Surrogate-model predictions

ML-predicted r2SCAN+rVV10 gives P63/mmc Zr3Al3C5(0001) on Fm-3m PbSe(100) (remark: this method failed a lab check: work of separation) an interface separation energy of 1.49 J/m2.
ML-predicted r2SCAN+rVV10 gives a cubic LaPb3(110)/cubic HfO2(110) junction (remark: this method failed a lab check: work of separation) an interface separation energy of 1.51 J/m2.
ML-predicted r2SCAN+rVV10 predicts that a trigonal Ta2C(0001)/hexagonal ZnO(0001)A junction (remark: this method failed a lab check: work of separation) has an interface separation energy of 4.28 J/m2.
ML-predicted r2SCAN+rVV10 predicts that a hexagonal WC(10-10)/hexagonal Mg(10-10) junction has an interface separation energy of 2.51 J/m2.
ML-predicted r2SCAN+rVV10 predicts that GeO2(110) (rutile type) with a La(111) overlayer (remark: this method failed a lab check: a work of adhesion's change between two substrates) has a work of interfacial separation per unit area of 2.76 J/m2.
ML-predicted r2SCAN+rVV10 predicts that a cubic RuAl(110)/NaCl-type LiI(100) junction (remark: this method failed a lab check: work of separation) has an interface separation energy of 0.84 J/m2.
ML-predicted r2SCAN+rVV10 predicts that a monoclinic TaSb2(001)/chalcopyrite CaGeN2(110) junction (remark: this method failed a lab check: work of separation) has an interface separation energy of 2.4 J/m2.
ML-predicted r2SCAN+rVV10 predicts that a tetragonal CuAl2(110)/rhombohedral BaNiF6(11-20) junction (remark: this method failed a lab check: work of separation) has an interface separation energy of 3.87 J/m2.